Estimated by a model fitted to DFT

With ML-predicted r2SCAN+rVV10, we obtain for Cmcm ScGe(010) on Amm2 BaTiO3(010) (remark: this method failed a lab check: work of separation) a W_sep of 1.4 J/m².

Calculations on a tetragonal CuAl2(110)/body-centered cubic Ta(110) stack with ML-predicted r2SCAN+rVV10 yield a W_sep of 3.9 J/m².

With ML-predicted r2SCAN+rVV10, we obtain for Ni(111) on TaN-ended Ta2N(−12−11) (ε-Fe2N structure) (remark: this method has passed no lab check, and failed one on pairs that react) a W_sep of 4.4 J/m².

With ML-predicted r2SCAN+rVV10, we obtain for a tetragonal AlGaAs2(100) [zincblende (110)]/orthorhombic LiC(101) stack a W_sep of 0.7 J/m².

With ML-predicted r2SCAN+rVV10, we obtain for Fm-3m Ag(100) on Pnma SrRuO3(010) a W_sep of 1.7 J/m².

Calculations on a hexagonal CaIn2P2(0001)/rhombohedral BaSiF6(11-20) stack with ML-predicted r2SCAN+rVV10 yield a W_sep of 0.4 J/m².

With ML-predicted r2SCAN+rVV10, we obtain for P6/mmm SrPd5(11-21) on P6/mmm YSi2(10-11) a W_sep of 3.1 J/m².

With ML-predicted r2SCAN+rVV10, we obtain for a trigonal Hf2N2S(01-11)/trigonal Ge2As2Te5(0001) stack a W_sep of 0.3 J/m².

Calculations on an orthorhombic PtSi(100)/cubic BeS(111)A stack with ML-predicted r2SCAN+rVV10 (remark: this method failed a lab check: work of separation) yield a W_sep of 1.5 J/m².

Calculations on a cubic Ca3SnO(110)/cubic Tl2PtCl6(110) stack with ML-predicted r2SCAN+rVV10 yield a W_sep of 1.7 J/m².

With ML-predicted r2SCAN+rVV10, we obtain for Cmcm AgCuS(010) on Fm-3m LiBr(110) a W_sep of 0.4 J/m².

Calculations on a rhombohedral KLaTe2(0001)/orthorhombic YCuS2(100) stack with ML-predicted r2SCAN+rVV10 yield a W_sep of 0.3 J/m².

With ML-predicted r2SCAN+rVV10, we obtain for a CrSi2-type TaGe2(0001)/tetragonal SrAu2O4(110) stack (remark: this method failed a lab check: work of separation) a W_sep of 3.4 J/m².

With ML-predicted r2SCAN+rVV10, we obtain for a tetragonal TiAl3(101)/cubic Nb3Sn(100) stack a W_sep of 3.5 J/m².

With ML-predicted r2SCAN+rVV10, we obtain for a NaCl-type InTe(100)/tetragonal TaRu(101) stack a W_sep of 2.1 J/m².

Calculations on a tetragonal VNi3(001)/tetragonal Nb4N5(100) stack with ML-predicted r2SCAN+rVV10 yield a W_sep of 3.7 J/m².

With ML-predicted r2SCAN+rVV10, we obtain for Pna21 CdP2(010) on Fm-3m CaO(100) a W_sep of 0.5 J/m².

With ML-predicted r2SCAN+rVV10, we obtain for an orthorhombic FeB(001)/face-centered cubic Al(111) stack a W_sep of 2.8 J/m².

Calculations on a CrB-type NiB(111)/orthorhombic TcP3(100) stack with ML-predicted r2SCAN+rVV10 (remark: this method failed a lab check: work of separation) yield a W_sep of 2.2 J/m².

With ML-predicted r2SCAN+rVV10, we obtain for a hexagonal Zr3Al3C5(0001)/hexagonal Be(10-10) stack a W_sep of 2.6 J/m².

Calculations on P-6m2 NbN(10-10) on Cmcm CaTi2O4(010) with ML-predicted r2SCAN+rVV10 yield a W_sep of 2.4 J/m².

Calculations on a tetragonal Ga2Te5(100)/trigonal CaI2(0001) stack with ML-predicted r2SCAN+rVV10 yield a W_sep of 0.2 J/m².

With ML-predicted r2SCAN+rVV10, we obtain for a matlockite-type BaHCl(001)/cubic NaF(100) stack a W_sep of 0.3 J/m².

Calculations on an orthorhombic CaAg(010)/hexagonal Tm(0001) stack with ML-predicted r2SCAN+rVV10 yield a W_sep of 1.5 J/m².

Calculations on a hexagonal VP(10-10)/trigonal Ni2In3(10-10) stack with ML-predicted r2SCAN+rVV10 yield a W_sep of 2.3 J/m².

Calculations on a tetragonal FePt(001)/cubic LaAlO3(110) stack with ML-predicted r2SCAN+rVV10 (remark: this method failed a lab check: work of separation) yield a W_sep of 1.8 J/m².

With ML-predicted r2SCAN+rVV10, we obtain for I-4 Ni3P(110) on Fd-3m C(110) (remark: this method failed a lab check: work of separation) a W_sep of 3.2 J/m².

With ML-predicted r2SCAN+rVV10, we obtain for P-4m2 InGaSb2(100) [zincblende (110)] on I4/mmm CaO2(001) a W_sep of 1.3 J/m².

Calculations on Pm-3m YPd3(100) on Fm-3m NiO(100) with ML-predicted r2SCAN+rVV10 (remark: this method failed a lab check: work of separation) yield a W_sep of 1.7 J/m².

Calculations on P6/mmm HfB2(10-11) on Fddd TiGe2(010) with ML-predicted r2SCAN+rVV10 yield a W_sep of 2.8 J/m².

Calculations on Fm-3m YB12(111) on P6/mmm ScB2(10-11) with ML-predicted r2SCAN+rVV10 yield a W_sep of 4.5 J/m².

Calculations on a cubic LaPb3(100)/B2 HoHg(100) stack with ML-predicted r2SCAN+rVV10 yield a W_sep of 2.1 J/m².